Estimated by a model fitted to DFT

β-Si3N4, germanium–nitrogen complex (Ge_Si–N_Si)
functional: ML-predicted HSE06
remark: shallow levels aren't counted
(−1/−2) double acceptor level above the valence band: 3.78 eV

cubic C [Fd-3m, No. 227], boron–fluorine complex (B_C–F_i)
functional: ML-estimated HSE06
binding energy (neutral defects, positive means attraction): 0.28 eV

rutile (TiO2), fluorine–oxygen complex (F_O–O_Ti)
functional: ML-estimated HSE06
remark: shallow levels aren't counted
(−2/−3) triple acceptor level above the valence band: 3.13 eV

cubic MgO [Fm-3m, No. 225], Cu_i diffusion, rock-salt, q=0
functional: estimated r2SCAN
migration barrier: 0.3 eV